Formula	Space group	System	Theory	WF [eV]
La4Bi4O3S8F	#121	(102)-oriented surface	ML-r²SCAN+rVV10	3.92